Machine-learning estimates, not calculations

Fm-3m ThN(100)/Imm2 Cu2GeTe3(101) stack | ML-r2SCAN+rVV10 | interfacial work of separation: 1.73 J/m2